Task: estimate the ML-r²SCAN result for Ti and Zr on each other's sites in Zr2Ti6N7 (Fm-3m) (charge: 0).
Answer: site-exchange energy for two neighboring atoms -0.13 eV

Q: What does ML-r²SCAN+rVV10 give for melt-quenched amorphous 47.1Bi2O3·52.9SiO2 (remark: a learned potential made the glass)?
A: The formation energy per atom is -1.99 eV per atom.

Q: What does ML-r²SCAN with HSE06's shift give for melt-quenched amorphous 74HfO2·10.5La2O3·15.5GeO2 (remark: a learned potential made the glass; this method failed a lab check)?
A: The predicted band gap energy by the Tauc method is 5.43 eV.

Q: What does ML-r²SCAN give for Cd2SeS (P6_3/mmc)?
A: The enthalpy of formation is -0.68 eV per atom.

Q: What does ML-r²SCAN give for CsBaAs (F-43m)?
A: The modulus of elasticity in shear is 7.1 GPa.

Q: What does ML-r²SCAN with HSE06 band edges give for Li on Cd's site in Cu2CdSiTe2S2 (Fmm2) (remark: further charges may be stable)?
A: The (0/-1) CTL above the VBM is 0.05 eV.

Q: What does ML-r²SCAN+rVV10 with HSE06 band edges give for H_i in AgIn2AsS2 (I-4m2) (remark: further charges may be stable)?
A: The (+1/0) CTL above the VBM is 0.77 eV.

Task: estimate the ML-r²SCAN result for Sc2Ni2Ge2Te5S (Pmm2).
Answer: orientation-averaged linear expansion coefficient α(300 K) 14.2 ppm/K

Q: What does ML-r²SCAN with HSE06 band edges give for ZrPd3 on CdS(0001) (remark: this method failed a lab check)?
A: The n-type SBH is -0.02 eV.

Task: estimate the ML-r²SCAN result for the MgMn2Sb2(20-21) surface (P-3m1).
Answer: VBM depth below vacuum 4.36 eV

Task: estimate the ML-r²SCAN result for neutral Va_La in LaPd2Si2 (I4/mmm) (La-rich).
Answer: defect formation energy 4.84 eV

Q: What does ML-r²SCAN+rVV10 give for amorphous Ag27S51Te22 (remark: a learned potential made the glass)?
A: The mass density (ρ) is 5.17 g/cm³.

Task: estimate the ML-HSE result for Rb5NpO6 (C2/m).
Answer: predicted electronic band gap 3.19 eV

Q: What does ML-r²SCAN give for Ta3Zr4As8 (C2/m)?
A: The enthalpy of formation is -0.90 eV per atom.

Q: What does ML-r²SCAN give for the Ba_Ti + Ti_Ba antisite pair in BaTiN2 (P4/nmm) (charge: 0)?
A: The site-exchange energy for two neighboring atoms is 4.69 eV.

Task: estimate the ML-r²SCAN result for Mo3Sb on ZrO2 (remark: a learned potential made the glass).
Answer: unrelaxed work of separation 0.89 J/m2

Q: What does ML-r²SCAN+D3 give for amorphous Sb16Ga3Te81 (remark: a learned potential made the glass)?
A: The formation energy per atom is 0.04 eV per atom.

Task: estimate the ML-r²SCAN result for the Ag16BiAl15Te8O24(1-32) surface (P1).
Answer: surface energy σ 0.71 J/m2

Q: What does ML-r²SCAN+rVV10 give for Fm-3m MgO(100) on I4/mcm SrS2(100), fit 4 (remark: this method failed a lab check)?
A: The work of separation is 0.48 J/m2.

Q: What does ML-r²SCAN give for the Nb_Cu + Cu_Nb antisite pair in NbZn4Cu12 (I4_1/amd) (charge: 0)?
A: The site-exchange energy for two neighboring atoms is 1.75 eV.

Task: estimate the ML-G0W0 with spin-orbit coupling result for Bi2Se2S (Pnma).
Answer: predicted electronic band gap 1.27 eV

Task: estimate the ML-r²SCAN result for the BaAg3Au2(30-31) surface (P6/mmm).
Answer: work function Φ 3.34 eV

Q: What does ML-r²SCAN with HSE06 band edges give for H_i in CaGeF6 (R-3) (in the growth limit that most favours this defect) (remark: further charges may be stable)?
A: The formation energy for EF in the middle of the band gap is 0.82 eV.

Task: estimate the ML-GGA-PBEsol result for Zn2Fe2Ni13 (Imm2).
Answer: intrinsic resistivity at 300 K 4.48 micro-ohm cm

Q: What does ML-r²SCAN with HSE06 band edges give for Sn on Bi's site in Hf3Ir4Bi4 (I-42m) (in the growth that favours it most) (remark: further charges may be stable)?
A: The formation energy for EF in the middle of the band gap is 0.21 eV.

Q: What does ML-r²SCAN with HSE06 band edges give for Zn_i in SrHfN2 (R-3m) (in the growth limit that most favours this defect) (remark: further charges may be stable)?
A: The formation energy for EF in the middle of the band gap is 2.59 eV.

Q: What does an ML model of a dielectric-dependent hybrid + spin-orbit coupling give for the β-Al1.25In0.25Ga0.5O3/β-Ga1.5Al0.5O3 heterojunction on β-Al0.25Ga1.75O3(−201) (remark: this method failed a lab check)?
A: The CBO (second layer − the first layer) is -0.43 eV.

Q: What does ML-r²SCAN+rVV10 with HSE06 band edges give for the 1L-ZrSe3/PdBi2 interface (remark: this method failed a lab check)?
A: The n-type SBH is 0.41 eV.

Q: What does ML-r²SCAN give for HfGa2 (I-4m2)?
A: The predicted electronic band gap is 0.00 eV.

Task: estimate the ML-r²SCAN result for NaSn3Te4 (Cmmm).
Answer: enthalpy of formation -0.43 eV per atom

Task: estimate the ML-HSE result for Y4FeSe7 (Cm).
Answer: electronic part of the relative permittivity (εel) 7.35

Q: What does ML-r²SCAN+rVV10 with HSE06 band edges give for P-6m2 MoP(10-11) on Pnma BaCu2S2(100) (remark: this method failed a lab check)?
A: The n-type SBH is 1.17 eV.